# Output of a DFT surrogate (not calculations)

| Crystal | Symmetry | System | Functional | Remark | Formation energy ΔEf with the Fermi level at the center of the bandgap [eV] |
|---|---|---|---|---|---|
| AlCuGeSe4 | I-4 | V_Cu, at the allowed chemical potentials that minimize its formation energy | ML-r2SCAN+rVV10 with HSE06 band edges | further charges may be stable | 0.0 |
| GeMg2P4Sn | I-4 | Ga_Ge, at the allowed chemical potentials that minimize its formation energy | ML-r2SCAN with HSE06 band edges | further charges may be stable | 0.4 |